Estimates from a network trained on simulations for real and hypothetical materials (not simulated directly).

With an ML model of the study of adsorption in HSE06+D4 (starting from r2SCAN+rVV10's structures), we obtain for the (101) surface plane of ITeY (Pnma, No. 62) an adsorption energy of CO by HSE06+D4 of -0.56 eV.
Calculations on the (0001) surface plane of AlC2SnZr4 (P-6m2, No. 187) with ML-RPBE yield an adsorption energy of O by RPBE of -3.19 eV.